Provenance: each value below was estimated by a machine-learned model emulating the named method, and none was calculated or measured. Some random noise has been added.

For the nearest-neighbour pair of one Co atom in an interstitial position and the Li_i defect in Si2N2O (remark: all defects neutral), the pairwise binding energy expected from estimated HSE06 is 1.3 eV.
In this work, the defect-pair binding energy (all species neutral, positive for attraction) for zinc-blende GaAs with the N-on-As substitution sitting right next to the C_i defect at the estimated HSE06 level is 2.43 eV.
Estimated HSE06 | rhombohedral LaAlO3 with substitutional Ti on the Al site sitting right next to Cd substituting for Al | binding energy (neutral pair relative to its separate neutral parts, positive if bound) | 4.2 eV
Applied to the nearest-neighbour configuration of a single S atom replacing O and Pt on the Sr sublattice in SrTiO3 (I4/mcm), estimated HSE06 gives the pair binding strength (energy by which the neutral pair lies below its separate neutral constituents) as about 1.84 eV.
For the 1NN complex of a single Cr interstitial with Ca occupying one Zn site in wurtzite ZnO, we find the estimated HSE06 binding energy (drop in energy from two distant neutral defects to one neutral pair) to be 0.3 eV.
